Formula, Symmetry, System, Functional, Remark, Acceptor ionization energy (0/1-) [eV]
Mg2YPN4, Pmn21, N vacancy, ML-DD-RSH-CAM, further charges may be stable, 3.7
Sr2Si (distrontium silicide), "Pnma, No. 62", Sr-site Ti, ML-DFT-HSE06, further charges may be stable, 0.8
CuO2Rh, "R-3m, No. 166", O-site P, ML-DFT-HSE06, further charges may be stable, 1.1
As5BeCuSi3, "P1, No. 1", As-site S, ML-DFT-HSE06, further charges may be stable, 1.2
Hf3O8Sn, "P2, No. 3", O-site N, ML-DFT-HSE06, further charges may be stable, 2.5
Ga3N4Y, "Cm, No. 8", Ga on the N site, ML-DD-RSH-CAM, further charges may be stable, 2.4
GaGeTe, R-3m, As on Te's site, ML-r2SCAN+rVV10 with HSE06 band edges, further charges may be stable, 0.0
Bi3O7Sb, "P-1, No. 2", Sb-site Ge, ML-r2SCAN with HSE06 band edges, further charges may be stable, 0.6
F6NiSr, "R-3m, No. 166", Sr-site Li, ML-DD-RSH-CAM, further charges may be stable, 2.1
Bi3InSe8Sn2, "C2/m, No. 12", In-site Sr, ML-r2SCAN+rVV10 with HSE06 band edges, further charges may be stable, 0.0
Al2CdP4Si, "I-42m, No. 121", P vacancy, ML-r2SCAN with HSE06 band edges, further charges may be stable, 1.5
MgTa2Ir3Sb3, Cc, N on Sb's site, ML-DFT-HSE06, further charges may be stable, 0.6